# Learned estimates of DFT results

According to ML-r2SCAN, trigonal Ba2Nb6Si7Ge (space group P-3) has an interband part of Im ε(ω) at a photon energy of 1.25 eV of 23.9.

At the ML-r2SCAN level, orthorhombic AuSn3Bi2 (space group Immm) shows an interband part of Im ε(ω) at a photon energy of 1.25 eV of 51.5.

At the ML-r2SCAN level, tetragonal CuSc2Pt2 (space group I4/mmm) shows an interband part of Im ε(ω) at a photon energy of 1.25 eV of 21.6.

At the ML-r2SCAN+rVV10 level, orthorhombic Ca3Ho2Bi2 (space group Cmmm) shows an interband part of Im ε(ω) at a photon energy of 1.25 eV of 12.8.

At the ML-r2SCAN level, CoPtSn2 (space group P-3m1) shows an interband part of Im ε(ω) at a photon energy of 1.25 eV of 24.6.

At the ML-r2SCAN level, trigonal Ba3InSb2O9 (space group P-3m1) shows an interband part of Im ε(ω) at a photon energy of 1.25 eV of 1.00.

According to ML-r2SCAN, orthorhombic Y4Co19Ir (space group Imm2) has an interband part of Im ε(ω) at a photon energy of 1.25 eV of 37.3.

According to ML-r2SCAN, CaYCu2Ga4 (space group I-4m2) has an interband part of Im ε(ω) at a photon energy of 1.25 eV of 27.1.

According to ML-r2SCAN, orthorhombic Ti6SiP4 (space group Cmcm) has an interband part of Im ε(ω) at a photon energy of 1.25 eV of 30.0.

According to ML-r2SCAN, tetragonal YMg4 (space group I4/m) has an interband part of Im ε(ω) at a photon energy of 1.25 eV of 36.3.

According to ML-r2SCAN, rhombohedral YMgZr3AlZn3In2 (space group R-3m) has an interband part of Im ε(ω) at a photon energy of 1.25 eV of 29.3.

According to ML-r2SCAN, monoclinic ZrAlNi5Ge4Rh3 (space group Cc) has an interband part of Im ε(ω) at a photon energy of 1.25 eV of 31.3.

At the ML-r2SCAN level, Ca3Pd2Zn9 (space group Immm) shows an interband part of Im ε(ω) at a photon energy of 1.25 eV of 30.7.

At the ML-r2SCAN+rVV10 level, tetragonal K2PuSn5Bi2Te10 (space group P4mm) shows an interband part of Im ε(ω) at a photon energy of 1.25 eV of 12.6.

At the ML-r2SCAN level, monoclinic BaIrMg3 (space group P21/m) shows an interband part of Im ε(ω) at a photon energy of 1.25 eV of 22.0.

At the ML-r2SCAN level, orthorhombic TiCoHg (space group Cmcm) shows an interband part of Im ε(ω) at a photon energy of 1.25 eV of 27.8.

According to ML-r2SCAN, orthorhombic Ti2Nb5Pd (space group Pbam) has an interband part of Im ε(ω) at a photon energy of 1.25 eV of 41.5.

According to ML-r2SCAN, tetragonal MgMn2Rh3 (space group P4/mmm) has an interband part of Im ε(ω) at a photon energy of 1.25 eV of 27.5.

According to ML-r2SCAN, Sr2Mn3InSn4 (space group P42nm) has an interband part of Im ε(ω) at a photon energy of 1.25 eV of 20.5.

According to ML-r2SCAN, monoclinic TiMoCr2 (space group Cm) has an interband part of Im ε(ω) at a photon energy of 1.25 eV of 35.3.

At the ML-r2SCAN level, hexagonal LaRuSb (space group P-62m) shows an interband part of Im ε(ω) at a photon energy of 1.25 eV of 20.9.

At the ML-r2SCAN level, tetragonal Ca5Ga2Al (space group I4/mcm) shows an interband part of Im ε(ω) at a photon energy of 1.25 eV of 24.0.

According to ML-r2SCAN, monoclinic Sr2Ca3Ga6 (space group Cm) has an interband part of Im ε(ω) at a photon energy of 1.25 eV of 21.4.

According to ML-r2SCAN, tetragonal Ca2MgAuN (space group P4/mmm) has an interband part of Im ε(ω) at a photon energy of 1.25 eV of 5.58.

At the ML-r2SCAN level, cubic SnGa4Al (space group F-43m) shows an interband part of Im ε(ω) at a photon energy of 1.25 eV of 58.2.

At the ML-r2SCAN level, tetragonal CaMg5Sc6Ga3 (space group P4/mnc) shows an interband part of Im ε(ω) at a photon energy of 1.25 eV of 31.2.

According to ML-r2SCAN, tetragonal Pt4AgAu5 (space group P4/mmm) has an interband part of Im ε(ω) at a photon energy of 1.25 eV of 26.7.

At the ML-r2SCAN level, Hf8Zr12Al5Zn5 (space group P4/mcc) shows an interband part of Im ε(ω) at a photon energy of 1.25 eV of 33.1.

According to ML-r2SCAN, tetragonal NiRh4AuIn2 (space group P4/mmm) has an interband part of Im ε(ω) at a photon energy of 1.25 eV of 36.7.

According to ML-r2SCAN, ε-Fe2N-type divanadium carbide has an interband part of Im ε(ω) at a photon energy of 1.25 eV of 34.9.

According to ML-r2SCAN, hexagonal VCoIrSc (space group P-6m2) has an interband part of Im ε(ω) at a photon energy of 1.25 eV of 34.2.

At the ML-r2SCAN level, cubic Ga6AgSn15Au (space group Pm-3) shows an interband part of Im ε(ω) at a photon energy of 1.25 eV of 61.